{"formula": "amorphous As57Se27Te16", "xc": "ML-r2SCAN with HSE06's shift", "remark": "a learned potential made the glass; this method failed a lab check", "predicted Tauc gap [eV]": 1.00}
{"formula": "Si₃₀.₇Al₉.₂O₃₀.₁N₃₀.₁ glass", "xc": "ML-r2SCAN with HSE06's shift", "remark": "a learned potential made the glass; this method failed a lab check", "predicted Tauc gap [eV]": 5.20}
{"formula": "Ge-Se-Te-Si glass (30 at.% Se, 16 at.% Te and 6 at.% Si, balance Ge)", "xc": "ML-r2SCAN with HSE06's shift", "remark": "a learned potential made the glass; this method failed a lab check", "predicted Tauc gap [eV]": 0.61}
{"formula": "Se-Ge-Nb glass (36 at.% Ge and 12 at.% Nb, balance Se)", "xc": "ML-r2SCAN with HSE06's shift", "remark": "a learned potential made the glass; this method failed a lab check", "predicted Tauc gap [eV]": 1.11}
{"formula": "hafnium silicon barium oxide glass (Hf₀.₅₂Si₀.₂₆Ba₀.₂₂O₁.₇₈)", "xc": "ML-r2SCAN with HSE06's shift", "remark": "a learned potential made the glass; this method failed a lab check", "predicted Tauc gap [eV]": 5.77}
{"formula": "Se-S-Sb glass (11 at.% S and 7 at.% Sb, balance Se)", "xc": "ML-r2SCAN with HSE06's shift", "remark": "a learned potential made the glass; this method failed a lab check", "predicted Tauc gap [eV]": 1.42}
{"formula": "aluminum silicon hafnium oxide glass (Al₀.₄₂Si₀.₃₃Hf₀.₂₅O₁.₇₉)", "xc": "ML-r2SCAN with HSE06's shift", "remark": "a learned potential made the glass; this method failed a lab check", "predicted Tauc gap [eV]": 6.06}
{"formula": "Si-Se-Te-S glass (30 at.% Se, 24 at.% Te and 13 at.% S, balance Si)", "xc": "ML-r2SCAN with HSE06's shift", "remark": "a learned potential made the glass; this method failed a lab check", "predicted Tauc gap [eV]": 1.82}
{"formula": "amorphous Si51La32Zr17 oxynitride with 53% N", "xc": "ML-r2SCAN with HSE06's shift", "remark": "a learned potential made the glass; this method failed a lab check", "predicted Tauc gap [eV]": 3.65}
{"formula": "tin zinc tungsten oxide glass (Sn₀.₄₅Zn₀.₃W₀.₂₅O₁.₉₅)", "xc": "ML-r2SCAN with HSE06's shift", "remark": "a learned potential made the glass; this method failed a lab check", "predicted Tauc gap [eV]": 3.52}
{"formula": "amorphous Sr55Ta26Ti19 oxide", "xc": "ML-r2SCAN with HSE06's shift", "remark": "a learned potential made the glass; this method failed a lab check", "predicted Tauc gap [eV]": 4.83}
{"formula": "S-Sb glass (46 at.% Sb, balance S)", "xc": "ML-r2SCAN with HSE06's shift", "remark": "a learned potential made the glass; this method failed a lab check", "predicted Tauc gap [eV]": 1.37}